Zr2NiO5 [P-1], at 300 K | ML-r2SCAN+U | monoisotopic lattice thermal conductivity: 6 W/mK
YAlInN3 [I41/amd], at 300 K | ML-r2SCAN meta-GGA | monoisotopic lattice thermal conductivity: 9 W/mK